// Ca2Sr(VO4)2: ML-estimated fundamental band gap is 3.37 electronvolts